# Learned estimates of DFT results for materials that may not exist (not first-principles results)

compound & space group & theory & remark & result \\
\hline
Pt(001) on TaN-ended TaN(10−11) (tungsten carbide structure) & - & ML-r2SCAN+rVV10 & this method failed a lab check & reversible work per unit area to separate the interface into two free surfaces 4.42 J m-2 \\
O5 Ti1 Zn3 & Pmn2$_1$ & ML-r2SCAN meta-GGA & - & enthalpy of formation -2.17 eV per atom \\